Estimates for ideal, clean interfaces

Q: What does ML-estimated r2SCAN+rVV10 give for a niobium-tin(111)/AuSn(0001) junction?
A: The ideal work of separation (W_sep) is 3.41 J m⁻².

Q: What does ML-estimated r2SCAN+rVV10 give for a BaPd(010)/osmium monosilicide (110) junction (remark: this method failed a lab check: work of separation)?
A: The ideal work of separation (W_sep) is 2.08 J m⁻².

Q: What does ML-estimated r2SCAN+rVV10 give for P4/mmm BaNb4O6(100) on R-3m PtCoO2(01-12)?
A: The ideal work of separation (W_sep) is 3.09 J m⁻².

Q: What does ML-estimated r2SCAN+rVV10 give for a thorium monotelluride (111)/barium germanate (001) junction (remark: this method failed a lab check: work of separation)?
A: The ideal work of separation (W_sep) is 1.41 J m⁻².

Q: What does ML-estimated r2SCAN+rVV10 give for a palladium diantimonide (111)/MgPd(111) junction?
A: The ideal work of separation (W_sep) is 2.97 J m⁻².

Task: estimate the ML-estimated r2SCAN+rVV10 result for P21212 Pd7Se4(110) on Pmmn Cu3Sn(001).
Answer: ideal work of separation (W_sep) 2.1 J m⁻²

Q: What does ML-estimated r2SCAN+rVV10 give for a platinum ditelluride (0001)/copper indium diselenide (101) junction (remark: this method failed a lab check: work of separation)?
A: The ideal work of separation (W_sep) is 0.37 J m⁻².

Q: What does ML-estimated r2SCAN+rVV10 give for P63/mmc Zr(0001) on Im-3m Na(100)?
A: The ideal work of separation (W_sep) is 1.15 J m⁻².

Task: estimate the ML-estimated r2SCAN+rVV10 result for Fm-3m Pb(111) on Fddd Ag2SeO4(001) (remark: this method failed a lab check: work of separation).
Answer: ideal work of separation (W_sep) 0.82 J m⁻²

Q: What does ML-estimated r2SCAN+rVV10 give for Im-3m Nb(100) on I4/mcm Ta2B(001)?
A: The ideal work of separation (W_sep) is 4.66 J m⁻².

Q: What does ML-estimated r2SCAN+rVV10 give for a FeCo(110)/Sb2TeSe2(0001) junction (remark: this method failed a lab check: work of separation)?
A: The ideal work of separation (W_sep) is 1.42 J m⁻².

Task: estimate the ML-estimated r2SCAN+rVV10 result for P63/mmc PtSn(10-11) on Fm-3m Fe3Si(100).
Answer: ideal work of separation (W_sep) 3.79 J m⁻²